# Surrogate-model predictions

## aluminum (Al), Mo in dilute solid solution
ML-r2SCAN results
enthalpy of solution from the pure element: -0.9 eV

## tellurium trioxide (TeO3) in P4/nmm, No. 129, (101) surface, from the bulk band edges
ML-HSE06 results
IP: 9.6 eV

## tetragonal Ba2ZrO4(001) on a cubic TiNiSn(110) substrate
ML-r²SCAN+rVV10 results
remark: this method failed a lab check
ideal work of separation: 1.2 J/m^2

## AuNi3 in Im-3
ML-r2SCAN results
E_f: 0.1 eV/atom